ML-r2SCAN gives YAl$_7$Se$_{14}$S$_2$ [P4$_2$/mcm, tetragonal] an ε$_∞$ (r2SCAN) of 6.1.
ML-HSE06 gives TlOCN [Ima2] a high-frequency dielectric constant ε$_∞$ of 3.6.
ML-r²SCAN+U and HSE06 predicts that Sc$_2$CoRuO$_6$ [P2$_1$/c, monoclinic] has a high-frequency dielectric constant ε$_∞$ of 5.6.
ML-HSE06 gives Mg$_3$F$_8$ [P2$_1$/c, monoclinic] a high-frequency dielectric constant ε$_∞$ of 2.0.
ML-HSE06 gives HfCdAsP$_3$ [P3m1, trigonal] a high-frequency dielectric constant ε$_∞$ of 15.
ML-r2SCAN predicts that Hf2ZrGeO8 [I-42m] has an ε$_∞$ (r2SCAN) of 4.6.
ML-HSE06 predicts that Sr2Al2SiO7 [P21] has a high-frequency dielectric constant ε$_∞$ of 2.7.
ML-r²SCAN0 gives NaBaP [F-43m] a high-frequency dielectric constant ε$_∞$ of 5.8.
ML-r2SCAN gives ordered CaSn$_{0.5}$Ge$_{0.5}$Te$_2$ [Pmmm, orthorhombic] an ε$_∞$ (r2SCAN) of 16.
ML-r²SCAN and r²SCAN+rVV10 predicts that La$_2$GaN$_3$ [C2/c, monoclinic] has a high-frequency dielectric constant ε$_∞$ of 7.7.
ML-r²SCAN and r²SCAN+rVV10 predicts that ordered CsK$_{0.5}$Na$_{0.5}$S [Ibam, orthorhombic] has a high-frequency dielectric constant ε$_∞$ of 3.5.
ML-HSE06 predicts that Bi$_2$SO$_5$ [C2, monoclinic] has a high-frequency dielectric constant ε$_∞$ of 4.7.
ML-HSE06 gives AgSnHgTeF5 [P-3m1] a high-frequency dielectric constant ε$_∞$ of 3.5.
ML-r²SCAN+U and HSE06 gives Nd$_2$UO$_4$ [I$\bar{4}$2d, tetragonal] a high-frequency dielectric constant ε$_∞$ of 6.3.
ML-r2SCAN gives silver antimony selenide (AgSbSe$_2$) [P6$_3$, hexagonal] an ε$_∞$ (r2SCAN) of 12.
ML-HSE06 predicts that GaWO4Cl [I-42d] has a high-frequency dielectric constant ε$_∞$ of 3.0.
ML-HSE06 gives MgAlInTe4 [I212121] a high-frequency dielectric constant ε$_∞$ of 6.9.
ML-r2SCAN predicts that barium pernitride (BaN$_2$) [P2$_1$/c, monoclinic] has an ε$_∞$ (r2SCAN) of 7.7.
ML-HSE06 predicts that Ba$_2$SiAs$_4$ [I$\bar{4}$2d, tetragonal] has a high-frequency dielectric constant ε$_∞$ of 9.
ML-HSE06 predicts that Mg2Rh2O5 [Pbam] has a high-frequency dielectric constant ε$_∞$ of 5.1.
ML-r²SCAN and r²SCAN+rVV10 predicts that ordered Li$_4$CdBr$_{4.5}$Cl$_{1.5}$ [P4$_3$, tetragonal] has a high-frequency dielectric constant ε$_∞$ of 3.1.
ML-r²SCAN+U and HSE06 predicts that Rb$_3$VF$_6$ [R$\bar{3}$m, rhombohedral] has a high-frequency dielectric constant ε$_∞$ of 2.1.
ML-r2SCAN predicts that CsBi$_3$S$_5$ [Pnma, orthorhombic] has an ε$_∞$ (r2SCAN) of 9.
ML-r²SCAN and r²SCAN+rVV10 predicts that InBiS [C2/m, monoclinic] has a high-frequency dielectric constant ε$_∞$ of 10.
ML-HSE06 gives InSCl [P3m1, trigonal] a high-frequency dielectric constant ε$_∞$ of 4.4.
ML-r²SCAN and HSE06 predicts that AgNaF$_6$ [P2$_1$/m, monoclinic] has a high-frequency dielectric constant ε$_∞$ of 2.8.
ML-HSE06 gives scandium(III) hydroxide (Sc(OH)$_3$) [P6$_3$/m, hexagonal] a high-frequency dielectric constant ε$_∞$ of 3.1.
ML-r2SCAN predicts that beryllium tungstate (BeWO$_4$) [P2/c, monoclinic] has an ε$_∞$ (r2SCAN) of 4.6.
ML-r2SCAN predicts that La$_2$Sn$_3$O$_9$ [P$\bar{1}$, triclinic] has a high-frequency dielectric constant ε$_∞$ of 4.1.
ML-HSE06 gives strontium hydride (SrH$_2$) [Pnma, orthorhombic] a high-frequency dielectric constant ε$_∞$ of 3.7.
ML-HSE06, on the structure from r²SCAN predicts that Ag$_2$SnSeTe$_2$ [Cmc2$_1$, orthorhombic] has an ε$_∞$ (HSE06) of 10.
ML-HSE06 gives Na$_3$Ti$_2$Br$_9$ [Cmc2$_1$, orthorhombic] a high-frequency dielectric constant ε$_∞$ of 3.4.